compound; symmetry; system; theory; remark; result
c-BN (001) contacted by AuIn2; -; -; ML-r2SCAN with HSE06 band edges; this method failed a lab check; electron barrier height 3.13 eV
fcc elemental tin; -; isolated Sc impurity; ML-DFT-r2SCAN; -; dissolution energy from the elemental solute -0.58 eV
amorphous Se-As (35 at.% As, balance Se); -; -; an ML model of a learned potential; -; mass density (ρ) 4.23 g cm⁻³
Au2VSb; Pmmn; Au and V on each other's sites, charge: 0; ML-DFT-r2SCAN; -; antisite pair formation energy (nearby sites) 0.80 eV
FeMnMg2Hf2O9; P42mc, No. 105; -; ML-DFT-HSE06; -; ε∞ 4.28
LaZn2; Fddd; Zn and La on each other's sites, charge: 0; ML-DFT-r2SCAN; -; antisite pair formation energy (nearby sites) 2.25 eV
Li2W2O7; Pnma; -; ML-DD-r2SCANH with spin-orbit coupling; -; predicted bandgap 4.98 eV
Y2TaO8P; I-4m2, No. 119; absolute temperature 300 K; ML-DFT-r2SCAN; -; lattice contribution to thermal conductivity in the isotopically pure limit 8.7 W/(m K)
ZnCa2P2; Cmc21, No. 36; -; ML-DFT-HSE06; -; predicted bandgap 1.57 eV
Nb3Ho2Si4(011); Pnma, No. 62; -; ML-DFT-r2SCAN; -; vacuum work function 3.56 eV
Ti2RhInLi2O8(010); P212121, No. 19; -; an ML model of the study of adsorption in HSE06 (starting from r2SCAN+rVV10's structures); -; adsorption energy E_ads of O at the HSE06 level 2.44 eV
PtMg2I2; P-3m1, No. 164; -; ML-r2SCAN+rVV10; -; modulus of elasticity in shear 12.1 GPa